Output of a DFT surrogate for known or invented materials (not simulated directly).

Compound & Functional & Remark & Valence offset (film less substrate) [eV] \\
\hline
rhombohedral RbSmO$_2$(0001) on top of α-Mg$_3$Sb$_2$(0001), lattice match 3 & ML-r2SCAN+rVV10 with HSE06 band edges & 4f levels left out & 0.1 \\